The numbers that follow are not calculations or measurements: all are machine-learned estimates of what the specified method would give. Some random noise has been added.

According to ML-predicted HSE06, the interstitial trapping energy (energy before capture minus energy after, neutral charge states throughout) for diamond-cubic Ge containing the Ag interstitial attached to the vacancy-centred TeV cluster equals 3.08 eV.
System: the Ni_Ge-Al_Ge associate in zincblende Si0.5Ge0.5 (atomically ordered alloy); functional: ML-predicted HSE06; binding energy (neutral defects, positive = bound): 0.1 eV.
The ML-predicted HSE06 value of the binding energy of the complex (isolated defects minus complex) for neutral defects for Co on Si's site next to Pd on Ge's site in zinc-blende SiGe (F-43m, an ordered alloy) is 0.5 eV.
The complex binding energy (neutral defects, > 0 is attractive) obtained with ML-predicted HSE06 for an interstitial F atom next to Ge-site Cd in zinc-blende SiGe (ordered mixed crystal) is about 1.3 eV.
In the ML-predicted HSE06 description of an extra W atom between lattice sites attached to a vacancy decorated with one B on adjacent substitutional sites in Ge, the interstitial detachment energy (cost of moving the added interstitial far from the cluster, all species neutral) is 4.42 eV.
For reference, the ML-predicted HSE06 neutral-interstitial binding energy for an extra Nb atom between lattice sites added to a monovacancy with one Bi substituted in its first shell in diamond cubic silicon (Fd-3m) is 2.5 eV.
Note that the ML-predicted HSE06 association energy (neutral pair from neutral constituents, positive means attraction) for Ni on Si's site next to interstitial C in diamond cubic Si (Fd-3m) is about 2.1 eV.
The Eb (positive if bound) for neutral defects obtained with ML-predicted HSE06 for a substitutional Ta impurity complexed with a substitutional Zr impurity in Ge is about 1.8 eV.
Q: What is the ML-predicted HSE06 sequential binding energy (energy with which the preformed neutral cluster holds one further neutral interstitial) for an extra W atom between lattice sites added to a monovacancy with three Bi substituted in its first shell in diamond cubic Si (Fd-3m)? A: 1.0 eV.
Within ML-predicted HSE06, the binding energy (positive if they attract) (between neutral defects) for the vacancy–Cr complex (Va_Ge–Cr_Si) in zinc blende Si0.5Ge0.5 (atomically ordered alloy) comes to about 1.88 eV.
